Machine-learning estimates, not calculations

With ML-estimated r2SCAN+rVV10, we obtain for Pm-3m LaCd(100) on Fm-3m RbBr(100) (remark: this method failed a lab check: work of separation) a work of separation of 0.35 J/m². With ML-estimated r2SCAN+rVV10, we obtain for a kagome CoSn(20-21)/tetragonal ZnCN2(110) junction (remark: this method failed a lab check: work of separation) a work of separation of 0.81 J/m².